Neural-network predictions for real and hypothetical materials (not calculations)

ML-DFT-r2SCAN run on In1 Pd2 Sb1 V2 (I4̄2d, tetragonal), (100) face, from the bulk band edges finished: ionization energy = 4.44 eV
an ML model of a dielectric-dependent hybrid + spin-orbit coupling run on La0.5Bi0.5Al0.5Sc0.5O3/SrHf0.5Ge0.5O3 on K0.5Ag0.5SbO3(001) (remark: this method failed a lab check) finished: E_v(La₀.₅Bi₀.₅Al₀.₅Sc₀.₅O₃) - E_v(SrHf₀.₅Ge₀.₅O₃) = 1.11 eV
ML-DFT-r2SCAN run on Co1 N4 Ni1 Se4 (C2/m, monoclinic), Ni–Se antisite pair, charge: 0 finished: close anti-site pair energy = 2.16 eV
ML-r²SCAN+rVV10 with HSE06 band edges run on Co(0001)/zircon-type ZrSiO₄(100) stack finished: Schottky barrier Φ_n = 2.13 eV
ML-DFT-r2SCAN run on La2EuZn2Ge2 (Immm) finished: K_0 = 58 GPa
ML-r²SCAN+rVV10 run on Br6 Fe1 Mo1 Rb2 (P4̄3m, cubic) finished: hole effective mass m_p* = 4.1 m_e
ML-r²SCAN+rVV10 run on Na2 Pb2 S3 (R3̄m, rhombohedral) finished: ε(0) = 65.5
an ML model of a dielectric-dependent hybrid + spin-orbit coupling run on Ba₀.₅Sr₀.₅HfO₃/LaScO₃ interface, pseudomorphic on LaScO₃(001) (remark: this method failed a lab check) finished: E_v(Ba₀.₅Sr₀.₅HfO₃) - E_v(LaScO₃) = -0.48 eV
ML-r²SCAN, quasi-harmonic to first order run on Hg4 Tl1 Y5 (P4/mmm, tetragonal) finished: average linear CTE at 300 K (r2SCAN) = 14.4 10⁻⁶/K
ML-DFT-HSE06 run on Ge2 Mg2 Ni9 Ti1 W1 (P2/m, monoclinic) finished: predicted band gap = 0.00 eV
ML-r²SCAN+rVV10 run on glassy indium-germanium-tellurium-sulfur (9 at.% In, 44 at.% Ge, 15 at.% Te and 32 at.% S) (remark: a learned potential made the glass) finished: Young's modulus of elasticity = 37.4 GPa
ML-DD-r²SCANH with spin-orbit coupling run on Bi1 K3 O1 (P2₁/m, monoclinic) finished: predicted band gap = 1.55 eV